Estimated by a model fitted to DFT

When the cubic GaN(110)/cubic C(110) interface is calculated with ML-predicted r2SCAN+rVV10, the work of separation is 2.95 J/m².
When the rhombohedral Al2O3(0001)/tetragonal Sr4P2O(101) interface is calculated with ML-predicted r2SCAN+rVV10, the work of separation is 2.13 J/m².
When the tetragonal TaP(001)/hexagonal PtSb(10-10) interface is calculated with ML-predicted r2SCAN+rVV10, the work of separation is 3 J/m².
When the hexagonal Ti2GaC(0001)/orthorhombic Zr3AlN(001) interface is calculated with ML-predicted r2SCAN+rVV10, the work of separation is 3.59 J/m².
When the hexagonal Hf(10-10)/cubic V3Sb(100) interface is calculated with ML-predicted r2SCAN+rVV10, the work of separation is 4.23 J/m².
We ran ML-predicted r2SCAN+rVV10 on the hexagonal Ti3Al(0001)/hexagonal Pm(0001) interface and found that its work of separation is 2.82 J/m².
We ran ML-predicted r2SCAN+rVV10 on the tetragonal Y2BiO2(101)/orthorhombic CrB(010) interface and found that its work of separation is 1.86 J/m².
When the monoclinic CuAl(10-1)/tetragonal NbRu(111) interface is calculated with ML-predicted r2SCAN+rVV10, the work of separation is 4.59 J/m².
We ran ML-predicted r2SCAN+rVV10 on the tetragonal CoSn2(100)/tetragonal Sr2ZnN2(110) interface (remark: this method failed a lab check: work of separation) and found that its work of separation is 1.06 J/m².
We ran ML-predicted r2SCAN+rVV10 on P-3m1 Ta2C(01-11) on P4/nmm BaZrN2(001) (remark: this method failed a lab check: work of separation) and found that its work of separation is 1.15 J/m².
We ran ML-predicted r2SCAN+rVV10 on R32 Ni3Se2(01-12) on Fm-3m Mg2Sn(111) (remark: this method failed a lab check: work of separation) and found that its work of separation is 0.72 J/m².
We ran ML-predicted r2SCAN+rVV10 on the MgTiO3(0001)–CuAu(101) interface (remark: this method failed a lab check: a work of adhesion's change between two substrates) and found that its work of separation is 0.81 J/m².
We ran ML-predicted r2SCAN+rVV10 on the orthorhombic CrB4(100)/orthorhombic Bi2GeO5(100) interface (remark: this method failed a lab check: work of separation) and found that its work of separation is 3.54 J/m².
When the Y-terminated YB2(11−21)–Zr(0001) interface is calculated with ML-predicted r2SCAN+rVV10 (remark: this method has passed no lab check, and failed one on pairs that react), the work of separation is 2.49 J/m².
When the hexagonal Mo2GaC(0001)/tetragonal Ba4As2O(101) interface is calculated with ML-predicted r2SCAN+rVV10 (remark: this method failed a lab check: work of separation), the work of separation is 1.72 J/m².
When the cubic Co2MnGa(100)/tetragonal AlInAs2(001) [zincblende (100)] interface is calculated with ML-predicted r2SCAN+rVV10 (remark: this method failed a lab check: work of separation), the work of separation is 2.27 J/m².
We ran ML-predicted r2SCAN+rVV10 on the trigonal Ag2F(10-10)/tetragonal AgAlS2(101) interface (remark: this method failed a lab check: work of separation) and found that its work of separation is 1.26 J/m².
When Cu3Au(111) on TiAl-ended Ti3AlN(001) (antiperovskite structure) is calculated with ML-predicted r2SCAN+rVV10 (remark: this method has passed no lab check, and failed one on pairs that react), the work of separation is 3.01 J/m².
We ran ML-predicted r2SCAN+rVV10 on C2/m Hf2Te(100) on I41/amd TiO2(101) (remark: this method failed a lab check: work of separation) and found that its work of separation is 1.77 J/m².
We ran ML-predicted r2SCAN+rVV10 on the tetragonal CoPt(101)/SnSe(010) [Cmcm] interface (remark: this method failed a lab check: work of separation) and found that its work of separation is 1.42 J/m².
When the tetragonal IrO2(100)/cubic Ho2O3(110) interface is calculated with ML-predicted r2SCAN+rVV10 (remark: this method failed a lab check: work of separation), the work of separation is 1.98 J/m².
We ran ML-predicted r2SCAN+rVV10 on P213 RhSi(110) on P63/mcm Hf5Al3N(10-10) and found that its work of separation is 3.48 J/m².
When the tetragonal Ir3Si(001)/cubic ZrN(100) interface is calculated with ML-predicted r2SCAN+rVV10, the work of separation is 3.69 J/m².
We ran ML-predicted r2SCAN+rVV10 on the cubic RbCl(100)/cubic CaF2(111) interface and found that its work of separation is 0.25 J/m².
We ran ML-predicted r2SCAN+rVV10 on the monoclinic MoO2(010)/orthorhombic AlGaN2(100) [wurtzite (11-20)] interface (remark: this method failed a lab check: work of separation) and found that its work of separation is 2.02 J/m².
We ran ML-predicted r2SCAN+rVV10 on the ZnAl2O4(001)–Ni(001) interface (remark: this method failed a lab check: a work of adhesion's change between two substrates) and found that its work of separation is 1.57 J/m².
We ran ML-predicted r2SCAN+rVV10 on the hexagonal TiB2(0001)/tetragonal Ti2N(110) interface and found that its work of separation is 6.42 J/m².
When the trigonal Ag2F(01-11)/monoclinic AlNbO4(110) interface is calculated with ML-predicted r2SCAN+rVV10 (remark: this method failed a lab check: work of separation), the work of separation is 1.25 J/m².
When the tetragonal RuO2(110)/hexagonal ZnO(0001)A interface is calculated with ML-predicted r2SCAN+rVV10 (remark: this method failed a lab check: work of separation), the work of separation is 1.85 J/m².
We ran ML-predicted r2SCAN+rVV10 on the cubic Ca(110)/cubic La(111) interface and found that its work of separation is 1.2 J/m².
We ran ML-predicted r2SCAN+rVV10 on Fd-3m YRh2(110) on Pm-3m RbCaF3(110) (remark: this method failed a lab check: work of separation) and found that its work of separation is 1.31 J/m².
When P4/mbm V3B2(100) on Pnma K2SO4(001) is calculated with ML-predicted r2SCAN+rVV10 (remark: this method failed a lab check: work of separation), the work of separation is 0.94 J/m².